# Surrogate-model predictions for possibly hypothetical materials (not first-principles results)

formula	symmetry	theory	remark	result
CaGa2GeO6	C2/c	ML-r²SCAN	-	static k value 9.4
a-Ga₄S₇Te₈₉	-	ML-r²SCAN with HSE06's shift	a learned potential made the glass; this method failed a lab check	estimated Eg (Tauc) 0.49 eV